These calculated values have been blurred a little, so none is exact.

The work of separation (WoS) for Mg(0001) on a ReB2(10−10) (rhenium diboride structure) substrate, according to approximate r²SCAN+rVV10, is 3.4 J m⁻².
Here the Ec − EF at the interface for the TiSi2(010) [Fddd]/Ba3As2O8(0001) interface (remark: this method failed a lab check: a barrier's change between two metals on one substrate) is given by approximate r²SCAN+rVV10 with HSE06 band edges as 1.28 eV.
The approximate HSE number for the E_bind (positive if bound) for neutral defects of B on Ga's site next to a vacancy of N in wurtzite GaN (P63mc) is 0.93 eV.
The predicted E_bind (positive if bound) for F_O (q = +1) + Sn_In (q = +1) ⇌ (F_O-Sn_In) (q = +2) for the complex formed by a fluorine-for-oxygen substitution and a tin-for-indium substitution in InGaZnO4 (#10, an ordered alloy), using approximate PBE0, is about -0.5 eV.
The short answer is that the approximate r²SCAN+rVV10 with HSE06 band edges valence band offset ΔEv (positive if lower in the substrate) for AgCu2PS4(010) covered by tetragonal BaTiO3(100) is -0.59 eV.
Within approximate HSE, the ΔE_seg (GaAs bulk → interface) for H as an interstitial at the interface of AlAs on GaAs(001) (1.56×10¹⁴ per cm²) (remark: a nearly equal site gives another shift) comes to -0.15 eV.
Based on approximate PBE0, the E_bind (positive if bound) for Lu_Hf (q = 0) + Sr_Hf (q = +2) ⇌ (Lu_Hf-Sr_Hf) (q = +2) for the complex formed by a lutetium-for-hafnium substitution and a strontium-for-hafnium substitution in monoclinic HfO2 (remark: the host may rearrange around Lu_Hf–Sr_Hf(+2); the host may rearrange around Sr_Hf(+2)) is estimated at 0.53 eV.
Note that the approximate HSE E_bind (positive if bound) for Fermi level in the middle of the gap for Cd on Ga's site next to Mn on Ga's site in wurtzite GaN (P63mc) is about 0.14 eV.
